Compound  Space group  Case  Theory  Remark  Result
Pm-3m ScF3(110) on Cmc21 Si2N2O(110)  -  -  ML-r2SCAN+rVV10  -  interface dipole 1.32 eV
orthorhombic Ba4TaSnAu8  Pmm2  -  ML-DFT-r2SCAN  -  product of resistivity and electron mean free path along the least favourable axis 84 ×10⁻¹⁶ Ω m²
Ba3Ca5Zn2Re3B12  Pmma  -  ML-DFT-r2SCAN  -  Im ε_inter at ħω = 1 eV 14.9
monoclinic Cd2P2O7  C2/m  -  ML-DFT-HSE06  -  optical reflectivity at photon energies below Eg 0.0671
monoclinic Sr2Si3S8  C2/m  -  ML-DFT-r2SCAN  -  SOC-corrected formation energy -1.24 eV/atom
orthorhombic Na2Li3AlS2O2  Ibam  at 300 kelvin  ML-DFT-r2SCAN  -  lattice thermal diffusivity αL 1.10 mm²/s
cubic BeBa3S4  P-43m  Ba(S)  ML-DFT-HSE06  further charges may be stable  (0/−) defect level below the bottom of the conduction band 0.16 eV
monoclinic Pr7CrNb8O32  C2  -  ML-DFT-r2SCAN  -  mdh* 8.2 m₀